NaZnAg3SnTe3O14 (space group #15) by ML-r²SCAN -> m_e* 0.3 m_e
Cs2Li4BiSb (space group #25) by ML-r2SCAN+rVV10 -> m_e* 0.26 m_e
Sr6As2PN (space group #15) by ML-r2SCAN+rVV10 -> m_e* 0.23 m_e
ZnBe4Te5 (space group C2) by ML-r2SCAN+rVV10 -> m_e* 0.4 m_e